At the ML-r²SCAN level, KAgF6 (space group R-3m, rhombohedral) shows an electron effective mass in the ab plane of 4 m_0.